Surrogate-model predictions

polar orthorhombic HfO2, Ca-on-Hf substitution as a nearest neighbour of Mg occupying one Hf site by estimated HSE06 → energy lowering upon pairing, Ca_Hf(0) + Mg_Hf(-2) → Ca_Hf–Mg_Hf(-2) 0.94 eV